Estimated by a model fitted to DFT

With ML-predicted r²SCAN+rVV10, we obtain for La(111) on MgTiO3(0001) (ilmenite structure) (remark: this method failed a lab check: a work of adhesion's change between two substrates) a work of separation W_sep of 1.38 J/m^2.

With ML-predicted r²SCAN+rVV10, we obtain for Cu3Au(111) [Pm-3m] on top of Co2FeAl(111) [Fm-3m] a work of separation W_sep of 3.15 J/m^2.

Calculations on RuAl(110) on B-ended MgB2(10−14) (aluminium diboride structure) with ML-predicted r²SCAN+rVV10 (remark: this method has passed no lab check, and failed one on pairs that react) yield a work of separation W_sep of 2.81 J/m^2.

Calculations on YbPd(110) [Pm-3m] on top of NdPt2(111) [Fd-3m] with ML-predicted r²SCAN+rVV10 yield a work of separation W_sep of 2.68 J/m^2.

With ML-predicted r²SCAN+rVV10, we obtain for Ti3AlN(110) [Pm-3m] on top of W(110) [Pm-3n] a work of separation W_sep of 5.31 J/m^2.

Calculations on Be(10-10) [P63/mmc] on top of Na(100) [Im-3m] with ML-predicted r²SCAN+rVV10 yield a work of separation W_sep of 1.28 J/m^2.

With ML-predicted r²SCAN+rVV10, we obtain for NbTe4(100) [P4/mcc] on top of CoO(100) [Fm-3m] (remark: this method failed a lab check: work of separation) a work of separation W_sep of 0.7 J/m^2.

With ML-predicted r²SCAN+rVV10, we obtain for Y(0001) on ZrSi(111) (FeB structure) (remark: this method has passed no lab check, and failed one on pairs that react) a work of separation W_sep of 2.58 J/m^2.

Calculations on Zr(0001) [P63/mmc] on top of ZrPtGe(100) [Pnma] with ML-predicted r²SCAN+rVV10 yield a work of separation W_sep of 3.85 J/m^2.

With ML-predicted r²SCAN+rVV10, we obtain for Ta2B(101) [I4/mcm] on top of TmIn3(110) [Pm-3m] a work of separation W_sep of 3.08 J/m^2.

Calculations on Tc(10-10) [P63/mmc] on top of Cr3Si(111) [Pm-3n] with ML-predicted r²SCAN+rVV10 yield a work of separation W_sep of 5.41 J/m^2.

With ML-predicted r²SCAN+rVV10, we obtain for CaTi2O4(010) [Cmcm] on top of TbVO4(110) [I41/amd] (remark: this method failed a lab check: work of separation) a work of separation W_sep of 1.8 J/m^2.

With ML-predicted r²SCAN+rVV10, we obtain for Zr5Ge3(10-10) [P63/mcm] on top of HoAs(100) [Fm-3m] a work of separation W_sep of 2.19 J/m^2.

Calculations on AlN(10-10) [P63mc] on top of BiVO4(110) [C2/c] with ML-predicted r²SCAN+rVV10 yield a work of separation W_sep of 1.52 J/m^2.

With ML-predicted r²SCAN+rVV10, we obtain for Ni(111) on top of SrHfO3(001) (remark: this method failed a lab check: a work of adhesion's change between two substrates) a work of separation W_sep of 1.55 J/m^2.

Calculations on Sc2C(0001) [P-3m1] on top of IrGe4(10-11) [P3121] with ML-predicted r²SCAN+rVV10 yield a work of separation W_sep of 2.9 J/m^2.

Calculations on Fm-3m Au(111) on F-43m CuBr(111)A with ML-predicted r²SCAN+rVV10 (remark: this method failed a lab check: work of separation) yield a work of separation W_sep of 1.13 J/m^2.

With ML-predicted r²SCAN+rVV10, we obtain for NiAl(110) on top of C49-type TiSi2(010) (remark: this method has passed no lab check, and failed one on pairs that react) a work of separation W_sep of 2.89 J/m^2.

With ML-predicted r²SCAN+rVV10, we obtain for Fm-3m Cu(110) on P3121 GeO2(10-11) (remark: this method failed a lab check: work of separation) a work of separation W_sep of 1.93 J/m^2.

Calculations on Pmn21 WTe2(001) on P63mc CdSe(10-10) with ML-predicted r²SCAN+rVV10 (remark: this method failed a lab check: work of separation) yield a work of separation W_sep of 0.25 J/m^2.

With ML-predicted r²SCAN+rVV10, we obtain for MoC(11-20) [P-6m2] on top of CuGaS2(103) [I-42d] (remark: this method failed a lab check: work of separation) a work of separation W_sep of 2.48 J/m^2.

Calculations on YPt2(111) [Fd-3m] on top of Co2AlSi2(11-20) [P-3m1] with ML-predicted r²SCAN+rVV10 yield a work of separation W_sep of 3.29 J/m^2.

With ML-predicted r²SCAN+rVV10, we obtain for Al(100) [Fm-3m] on top of CaAg(001) [Cmcm] a work of separation W_sep of 1.84 J/m^2.

Calculations on Mo2N(001) [I41/amd] on top of KSnAs(10-10) [P63mc] with ML-predicted r²SCAN+rVV10 (remark: this method failed a lab check: work of separation) yield a work of separation W_sep of 1.51 J/m^2.